ML-DFT-r2SCAN predicts that P and Mo on each other's sites in Mo3P2N (P4132) (charge: 0) has a formation energy of a close antisite pair of 3.78 eV.

ML-DFT-r2SCAN gives PtSi₁₅C₁₆(201) (#8) a VBM depth below vacuum of 5.27 eV.

an ML model of the study of a defect (r2SCAN, against HSE06's band edges) predicts that the point defect Hᵢ in Zn₂₄Mg₇RaO₃₂ (#1) (remark: further charges may be stable) has a defect formation energy at mid-gap under the most favorable growth conditions of 0.20 eV.

ML-DFT-r2SCAN gives Al alloyed with W (T = 400 K) a free energy of grain boundary segregation of -0.37 eV.

ML-r2SCAN+rVV10 with HSE06 band edges gives the Co (0001)/SrMoO₄ (112) interface an n-type Schottky barrier of 1.02 eV.

ML-DFT-r2SCAN predicts that Pt alloyed with N (T = 600 K) has a free energy of grain boundary segregation of -0.37 eV.

ML-DFT-r2SCAN gives NpLi₃O₄ (#31) a low-frequency dielectric constant of 9.9.

ML-r2SCAN+rVV10 gives Sn₃NbTa₂Te₁₈ (#123) a shear modulus of 19.3 GPa.